# Machine-learning estimates (not calculations)

- ML tin monosulfide contacted by iron(100): ML-r2SCAN+rVV10 with HSE06 band edges (remark: this method failed a lab check) electron barrier 0.76 eV
- ML tin monoxide contacted by dicalcium nitride: ML-r2SCAN+rVV10 with HSE06 band edges (remark: this method failed a lab check) electron barrier 1.60 eV
- ML tin diselenide contacted by zirconium silicon selenide: ML-r2SCAN+rVV10 with HSE06 band edges (remark: this method failed a lab check) electron barrier 0.21 eV
- ML germanium monosulfide contacted by silver(110): ML-r2SCAN+rVV10 with HSE06 band edges (remark: this method failed a lab check) electron barrier 0.79 eV
- ML bismuth oxybromide contacted by niobium carbide (100): ML-r2SCAN+rVV10 with HSE06 band edges (remark: this method failed a lab check) electron barrier -0.55 eV
- ML lead iodide contacted by molybdenum(100): ML-r2SCAN+rVV10 with HSE06 band edges (remark: this method failed a lab check) electron barrier 1.17 eV
- ML hafnium diselenide contacted by iridium(111): ML-r2SCAN+rVV10 with HSE06 band edges (remark: this method failed a lab check) electron barrier 0.43 eV
- ML WSSe (S side down) contacted by palladium(110): ML-r2SCAN+rVV10 with HSE06 band edges (remark: this method failed a lab check) electron barrier 0.89 eV